Learned estimates of DFT results (not simulated directly).

We ran ML-r2SCAN+rVV10 on amorphous La28B28Si25N19 oxynitride with 50% N (remark: a learned potential made the glass) and found that its mass density (ρ) is 4.4 g/cc.
When glassy La0.76B0.2Li0.04O1.46 is calculated with ML-r2SCAN+rVV10 (remark: a learned potential made the glass), the mass density (ρ) is 5.8 g/cc.
We ran ML-r2SCAN+rVV10 on glassy Hf0.64Zn0.28Al0.08O1.68 (remark: a learned potential made the glass) and found that its mass density (ρ) is 8.3 g/cc.
We ran ML-r2SCAN+rVV10 on glassy Ti0.53Nb0.44Si0.03O2.22 (remark: a learned potential made the glass) and found that its mass density (ρ) is 4.1 g/cc.
When amorphous La53Ca18Al17B12 oxide is calculated with ML-r2SCAN+rVV10 (remark: a learned potential made the glass), the mass density (ρ) is 5.0 g/cc.
We ran ML-r2SCAN+rVV10 on glassy Zr0.49Nb0.26Si0.25O2.13 (remark: a learned potential made the glass) and found that its mass density (ρ) is 4.4 g/cc.
When amorphous In69Zn21Sn10 oxide is calculated with ML-r2SCAN+rVV10 (remark: a learned potential made the glass), the mass density (ρ) is 6.7 g/cc.
We ran ML-r2SCAN+rVV10 on glassy Zn0.81Al0.19O1.095 (remark: a learned potential made the glass) and found that its mass density (ρ) is 5.0 g/cc.
When glassy Si0.67K0.2B0.13O1.635 is calculated with ML-r2SCAN+rVV10 (remark: a learned potential made the glass), the mass density (ρ) is 2.2 g/cc.
We ran ML-r2SCAN+rVV10 on glassy Zn0.51Al0.3Te0.12Zr0.07O1.34 (remark: a learned potential made the glass) and found that its mass density (ρ) is 4.8 g/cc.
We ran ML-r2SCAN+rVV10 on glassy Ge0.54Hf0.26Zr0.2O2 (remark: a learned potential made the glass) and found that its mass density (ρ) is 5.7 g/cc.
We ran ML-r2SCAN+rVV10 on glassy Zn0.41Sn0.41Mg0.18O1.41 (remark: a learned potential made the glass) and found that its mass density (ρ) is 5.8 g/cc.
We ran ML-DFT (r2SCAN) on melt-quenched amorphous B17Co77Si6 (remark: a learned potential made the glass) and found that its mass density (ρ) is 8.2 g/cc.
We ran ML-r2SCAN+rVV10 on glassy SiLaOxNy (Si:La = 69:31, O:N = 33:67) (remark: a learned potential made the glass) and found that its mass density (ρ) is 4.3 g/cc.
When glassy Ga0.92La0.08O1.5 is calculated with ML-r2SCAN+rVV10 (remark: a learned potential made the glass), the mass density (ρ) is 5.3 g/cc.
We ran ML-r2SCAN+rVV10 on glassy Bi0.59B0.41O1.5 (remark: a learned potential made the glass) and found that its mass density (ρ) is 7.0 g/cc.